Q: What does ML-HSE06+SOC give for In₀.₅₆₂₅Al₀.₁₈₇₅Ga₀.₂₅As/In₀.₆₈₇₅Al₀.₂₅Ga₀.₀₆₂₅As₀.₉₃₇₅P₀.₀₆₂₅ grown on InP(001) (remark: this method failed a lab check)?
A: The conduction band discontinuity ΔE_c (positive if higher in In₀.₆₈₇₅Al₀.₂₅Ga₀.₀₆₂₅As₀.₉₃₇₅P₀.₀₆₂₅) is 0.05 eV.